CaTl<sub>2</sub>S<sub>4</sub> (space group Cccm), S vacancy, defect formation energy minimized over growth conditions; ML-r2SCAN with HSE06 band edges (remark: further charges may be stable); formation energy with the Fermi level at midgap: 0.85 eV